ML estimates for real and hypothetical materials (not calculations).

At the ML-r²SCAN+rVV10 with HSE06 band edges level, I on Se's site in AlSiSe3 (P-31m) (remark: further charges may be stable) shows a transition level above valence band (+1/0) of 2.10 eV.
At the ML-r²SCAN with HSE06 band edges level, C on N's site in MoNBr2 (Ama2) (remark: further charges may be stable) shows a transition level above valence band (+1/0) of 0.45 eV.
According to ML-r²SCAN+rVV10 with HSE06 band edges, a $\mathrm{Sb_{Sn}}$ center in SnSe$_{2}$ (tin(IV) selenide) (P$\bar{3}$m1) (remark: further charges may be stable) has a transition level above valence band (+1/0) of 0.80 eV.
At the ML-HSE06 level, a $\mathrm{Br_{Se}}$ center in ScSiSe$_{3}$ (R$\bar{3}$) (remark: further charges may be stable) shows a transition level above valence band (+1/0) of 1.95 eV.
According to ML-HSE06, O vacancy in Al9Si2O16(BO3) (Cm) (remark: further charges may be stable) has a transition level above valence band (+1/0) of 3.43 eV.
At the ML-HSE06 level, a $\mathrm{V_{La}}$ center in La$_{2}$H$_{2}$TeSe (P$\bar{3}$m1) (remark: further charges may be stable) shows a transition level above valence band (+1/0) of 0.82 eV.
According to ML-r²SCAN+rVV10 with HSE06 band edges, Hf on La's site in LaPSe3S (P-1) (remark: further charges may be stable) has a transition level above valence band (+1/0) of 1.76 eV.
At the ML-HSE06 level, F on Te's site in YTeF (P4/nmm) (remark: further charges may be stable) shows a transition level above valence band (+1/0) of 1.35 eV.
According to ML-HSE06, a $\mathrm{In_{Hf}}$ center in BaHfSeS$_{2}$ (P2$_{1}$2$_{1}$2$_{1}$) (remark: further charges may be stable) has a transition level above valence band (+1/0) of 0.36 eV.
At the ML-HSE06 level, F on O's site in SrSnO3 (Pnma) (remark: further charges may be stable) shows a transition level above valence band (+1/0) of 3.57 eV.
According to ML-HSE06, a $\mathrm{Mn_{Be}}$ center in SrBe$_{2}$N$_{2}$ (I4/mcm) (remark: further charges may be stable) has a transition level above valence band (+1/0) of 1.75 eV.
According to ML-r²SCAN with HSE06 band edges, a $\mathrm{Sm_{i}}$ center in Sm$_{3}$GaS$_{6}$ (Cmc2$_{1}$) (remark: further charges may be stable; 4f levels left out) has a transition level above valence band (+1/0) of 2.74 eV.
At the ML-HSE06 level, a $\mathrm{Sr_{Bi}}$ center in BiPSe$_{3}$ (R3c) (remark: further charges may be stable) shows a transition level above valence band (+1/0) of 0.23 eV.
According to ML-DD-RSH-CAM, a $\mathrm{V_{O}}$ center in PtIn$_{6}$Si$_{2}$O$_{9}$ (Fm$\bar{3}$m) (remark: further charges may be stable) has a transition level above valence band (+1/0) of 2.23 eV.
According to ML-HSE06, a $\mathrm{Ge_{As}}$ center in MgAs$_{2}$ (I4$_{1}$22) (remark: further charges may be stable) has a transition level above valence band (+1/0) of 0.44 eV.
According to ML-HSE06, Te on N's site in C8H8Cu2N8 (P21/c) (remark: further charges may be stable) has a transition level above valence band (+1/0) of 1.93 eV.
At the ML-r²SCAN+rVV10 with HSE06 band edges level, a $\mathrm{Zn_{i}}$ center in N (elemental nitrogen) (Cmce) (remark: further charges may be stable) shows a transition level above valence band (+1/0) of 3.84 eV.
According to ML-HSE06, a $\mathrm{La_{Sr}}$ center in Li$_{4}$SrP$_{2}$ (R$\bar{3}$m) (remark: further charges may be stable) has a transition level above valence band (+1/0) of 1.63 eV.
At the ML-r²SCAN with HSE06 band edges level, interstitial H in CrSi2 (P6222) (remark: further charges may be stable) shows a transition level above valence band (+1/0) of 0.96 eV.
According to ML-HSE06, Sb on Sr's site in Ba2Sr3Zr5O15 (P21) (remark: further charges may be stable) has a transition level above valence band (+1/0) of 3.75 eV.
At the ML-r²SCAN with HSE06 band edges level, a $\mathrm{Cl_{O}}$ center in ordered Ga$_{0.25}$Al$_{1.75}$O$_{3}$ (R$\bar{3}$) (remark: further charges may be stable) shows a transition level above valence band (+1/0) of 6.27 eV.
According to ML-HSE06, a $\mathrm{As_{Ge}}$ center in SrCu$_{2}$GeS$_{4}$ (P3$_{2}$21) (remark: further charges may be stable) has a transition level above valence band (+1/0) of 1.22 eV.
At the ML-HSE06 level, a $\mathrm{La_{Ca}}$ center in CaZn$_{2}$Te$_{3}$ (Cc) (remark: further charges may be stable) shows a transition level above valence band (+1/0) of 2.24 eV.
According to ML-HSE06, K vacancy in K2ZrTeO6 (Fm-3m) (remark: further charges may be stable) has a transition level above valence band (+1/0) of 0.23 eV.